Output of a DFT surrogate for materials that may not exist (not first-principles results).

According to ML-r2SCAN+rVV10, I4/mmm TiGa3(112) on Pnma SrY2O4(100) (remark: this method failed a lab check) has a work of separation of 0.93 J m-2.
According to ML-r2SCAN+rVV10 with HSE06 band edges, orthorhombic SrCaSn(001) on a trigonal La<sub>2</sub>O<sub>3</sub>(01-11) substrate has a VBO (SrCaSn − La<sub>2</sub>O<sub>3</sub>) of 3.90 eV.
At the ML-r2SCAN with HSE06's shift level, melt-quenched amorphous Zr<sub>0.58</sub>Ba<sub>0.42</sub>O<sub>0.757</sub>N<sub>0.548</sub> (remark: a learned potential made the glass; this method failed a lab check) shows a predicted Tauc bandgap E<sub>g</sub> of 3.05 eV.
According to ML-r2SCAN+rVV10 with HSE06 band edges, single-layer GaS in contact with Mo(111) (remark: this method failed a lab check) has an electron barrier height of 1.00 eV.